Estimates for ideal, clean interfaces

At the surrogate r2SCAN+rVV10 level, the cubic AlSb(111)B/hexagonal Si3N4(10-10) interface shows a separation work of 2 J/m2.
According to surrogate r2SCAN+rVV10, Ir(001) on Na2O(110) (remark: this method failed a lab check: a work of adhesion's change between two substrates) has an ideal work of separation (W_sep) of 1.7 J/m2.
At the surrogate r2SCAN+rVV10 level, the hexagonal TiB2(10-11)/cubic HoHg(110) interface shows a separation work of 2.6 J/m2.
At the surrogate r2SCAN+rVV10 level, P6/mmm HfB2(10-11) on Pm-3m TmTl(110) shows a separation work of 2.7 J/m2.